1. rhombohedral SrCaZn₂Cu₁₅ [R-3m]: ML-DFT-r2SCAN spin polarisation of current 15 %
2. rhombohedral RaZn₂WN₄ [R3m]: ML-DFT-r2SCAN elastic constant (C33) 195 GPa
3. LiNd2PuO6 [P21/c]: ML-r2SCAN and HSE06 electronic polarisability 17 Å³ per formula unit
4. Zr3NiIr2Zn2Al [Amm2]: ML-DFT-r2SCAN states at Fermi level with spin-orbit coupling 0.7 per eV per atom
5. Pd5Au3 [Cmmm]: ML-DFT-r2SCAN longitudinal sound speed 3.9 km/s
6. trigonal Ba₂Pt₆Ga [P-3m1]: ML-DFT-r2SCAN width of hyperbolic range 0.00 eV
7. rhombohedral KTbSe₂ [R-3m]: ML-r2SCAN+rVV10 and r2SCAN electron polaron binding 50 meV
8. Zn2(MoO4)(TeO3) [P21]: ML-r2SCAN shifted to the HSE06 gap direct absorption at 589 nm 0 per μm